SrAsO2F [P21/m]
functional: ML-r2SCAN meta-GGA
mean phonon frequency: 288 1/cm

ZrWMoO8 [P3m1]
functional: ML-r2SCAN meta-GGA
mean phonon frequency: 384 1/cm

Fe₂Mn₉ [P2₁/c]
functional: ML-r2SCAN meta-GGA
mean phonon frequency: 181 1/cm

CaBiCoWO₆ [P2₁]
functional: ML-r2SCAN+U
mean phonon frequency: 316 1/cm

Al2InGaN4 [I-42m]
functional: ML-r2SCAN meta-GGA
mean phonon frequency: 451 1/cm

Rb₅GeS₄(SH) [C2/m]
functional: ML-r2SCAN meta-GGA
mean phonon frequency: 208 1/cm

KLa(IO₃)₄ [C2]
functional: ML-r2SCAN meta-GGA
mean phonon frequency: 322 1/cm

CaNb2O3(VO4)2 [C2/c]
functional: ML-r2SCAN meta-GGA
mean phonon frequency: 387 1/cm

Fe₆AlGe [P4/mmm]
functional: ML-r2SCAN meta-GGA
mean phonon frequency: 220 1/cm

Hg₂GeSiP₄ [I4̄]
functional: ML-r2SCAN meta-GGA
mean phonon frequency: 233 1/cm

Sc₂CuPdO₄ [P4/mmm]
functional: ML-r2SCAN meta-GGA
mean phonon frequency: 320 1/cm

Sc₄Ni₂N [Fd3̄m]
functional: ML-r2SCAN meta-GGA
mean phonon frequency: 223 1/cm